Formula & Method & Remark & Tensile modulus [GPa] \\
\hline
80.2HfO$_{2}$–12La$_{2}$O$_{3}$–7.8Nb$_{2}$O$_{5}$ glass (mol%) & ML-r2SCAN+rVV10 & a learned potential made the glass & 121 \\
Sn$_{12}$Te$_{81}$Se$_{7}$ glass & ML-r2SCAN+rVV10 & a learned potential made the glass & 21.0 \\
Fe$_{84}$Cu$_{5}$W$_{11}$ glass & ML-DFT-r2SCAN & a learned potential made the glass; the modulus is about 15% above a fully relaxed glass's & 152 \\
64TiO$_{2}$-20ZrO$_{2}$-9HfO$_{2}$-7SiO$_{2}$ glass (mol%) & ML-r2SCAN+rVV10 & a learned potential made the glass & 125 \\
amorphous Zr76B20Ta4 & ML-DFT-r2SCAN & a learned potential made the glass; the modulus is about 15% above a fully relaxed glass's & 87 \\
Ni$_{69}$Si$_{21}$B$_{10}$ glass & ML-DFT-r2SCAN & a learned potential made the glass; the modulus is about 15% above a fully relaxed glass's & 134 \\
amorphous N78Ca12In10 oxide & ML-r2SCAN+rVV10 & a learned potential made the glass & 40.2 \\
79.1SiO$_{2}$–10.5Al$_{2}$O$_{3}$–5.8B$_{2}$O$_{3}$–4.7TeO$_{2}$ glass (mol%) & ML-r2SCAN+rVV10 & a learned potential made the glass & 62 \\